Surrogate-model predictions

According to ML-estimated HSE06 hybrid DFT, a defect pair of a S-on-O substitution and a Fe-on-Al substitution in corundum (Al2O3) (remark: shallow levels aren't counted) has a (3+/2+) level relative to the valence band maximum of 0.82 eV.
According to surrogate HSE06 hybrid DFT, a defect pair of a P-on-Si substitution and a Ca-on-Si substitution in quartz (SiO2) (P3_221, No. 154) (remark: shallow levels aren't counted) has a (-/3-) level relative to the valence band maximum of 7.46 eV.
According to surrogate HSE06 hybrid DFT, a defect pair of an O self-interstitial and Li at an interstitial site in monoclinic HfO2 (P2_1/c, No. 14) (remark: shallow levels aren't counted) has a (+/-) level relative to the valence band maximum of 2.12 eV.